Estimates, from a fitted model

Columns: ML-estimated thermal conductivity [W/mK]; ML-estimated highest zone-center phonon frequency [wavenumbers]; ML-estimated melting temperature T_m [K]; ML-estimated modulus of compression [GPa]; ML-estimated rigidity modulus [GPa]
Ho2TeS, 13.9 303 2204 88 43.1
InSnTe3, 0.56 196 834 29.2 12.9
Ba5Al1.5In0.5Sb6 (Pbam), 0.85 261 1380 33.8 19.4
LiY0.8Yb0.2F4, 3.65 523 1208 79 37.4
CsEuMg4As4, 2.36 301 1567 34.5 24.4
EuSbTe2O, 0.96 359 1143 46.2 20.4
Yb6SO12 (No. 148), 3.37 853 2116 150 60
CoEr2S4, 1.88 355 1746 78 33.3
CrAuO4 (No. 10), 4.99 927 840 37.3 18.5
CsGaGe3O8, 2.36 983 1488 64 31.4
SrSi2S5, 1.71 610 1183 35.9 18.8
ScGaO3, 11.5 702 2205 197 88
SrBi2O4, 1.76 640 1174 26.5 19.4
MoCl6, 1.47 462 394 11.3 6.8
GaClO, 6.4 770 1004 31.6 21.2
Sr4HoB3O10, 1.56 1337 1818 80 40.6